Y4Rh2Ni (space group R-3m) / ML-r2SCAN meta-GGA / hyperbolic window width 0.000 eV